Estimates, from a fitted model

ML-estimated Debye temperature [kelvins]:
Nb8Ni5 | 370
Li0.99Rh0.01 | 300
Cd0.1Mn0.9Al2Te4 | 200
Sr6Ho3Al3In2Fe | 210
Sc2Te2S2O13 | 320
Cr6Si5 | 680
CaSiAg2Se4 | 180
Nb1.62Ru0.38 | 350
SrNb2(PO4)3 | 440
La11Sn9Pd4 | 220
CaRhP3 | 410
TmSiRu2C | 340
La0.15Gd0.85Sb | 230
SbHf | 250
Cl2Cu3.8Ga0.2H6O6 | 350
PtNi2Ge | 340
CeB4Mn2 | 590
Nb0.6Zr0.4 [Im-3m] | 210
Co0.48Cr0.52 | 520
Pr2Ir2O5.95Cl1.05 | 320
Li3Zn2Sb0.75As0.25O6 | 510
Hf2Cr4B2F7 | 360
LaS2Sb2 | 250
Ca2Ti2Sb2OF2 [I4/mmm] | 280
TiCrTaO3 [Fm-3m] | 480
Li0.99Na0.01Cl | 410
SiFeRe | 480
CuSbS | 250
LuTe2Pd5 | 190
Ag3SbS4 | 180
NbTaAuV | 250
YGePt | 280